Estimates from a network trained on simulations for materials that may not exist (not first-principles results):

| Compound | Space group | System | Functional | Remark | Transition level above valence band (+1/0) [eV] |
|---|---|---|---|---|---|
| Ba2(AlO3)Br | P321 | Br vacancy | ML-r²SCAN with HSE06 band edges | further charges may be stable | 4.0 |
| triclinic S2C | #2 | native S interstitial | ML-r²SCAN with HSE06 band edges | further charges may be stable | 0.3 |
| monoclinic CaPuO2I | #11 | native I interstitial | ML-r²SCAN with HSE06 band edges | further charges may be stable | 0.8 |
| SrY2O4 | Cmcm | F on O's site | ML-HSE | further charges may be stable | 4.7 |